Estimated by a model fitted to DFT

{"compound": "hexagonal ZrTe (10-10)/orthorhombic FeSi2 (201) interface", "method": "ML-predicted r²SCAN+rVV10", "remark": "this method failed a lab check: work of separation", "work of separation [J/m²]": 0.91}